Surrogate-model predictions for materials that may not exist (not simulated directly):

Task: estimate the ML-r²SCAN result for the (10-10) face of AcO(NO3) (space group P-62c, No. 190).
Answer: specific surface energy 0.44 J/m²

Q: What does ML-r²SCAN give for the SrPd6In(001) surface (space group P4/mmm, No. 123)?
A: The specific surface energy is 1.15 J/m².

Q: What does ML-r²SCAN give for the Ac2TlGe2(201) surface (space group P4/mbm, No. 127)?
A: The specific surface energy is 0.74 J/m².

Q: What does ML-r²SCAN give for the Ca3B4O(01-15) surface (space group R-3m, No. 166)?
A: The specific surface energy is 0.97 J/m².